Machine-learning estimates, not calculations

Q: What does ML-estimated HSE06 give for a fluorine–yttrium defect pair (F_{O}–Y_{Si}) in orthorhombic disilicon dinitride oxide in Cmc2₁?
A: The E_b for F_{O} (q = -1) + Y_{Si} (q = -1) → (F_{O}–Y_{Si}) (q = -2) (positive if bound) is 0.21 eV.